# Surrogate-model predictions for real and hypothetical materials

Within ML-DFT (r2SCAN), NbH (space group Cccm) is found to have a bulk modulus of 200 GPa. Within ML-DFT (r2SCAN), Mg3WN4 (space group No. 121) is found to have a hole effective mass of 2.02 m_e.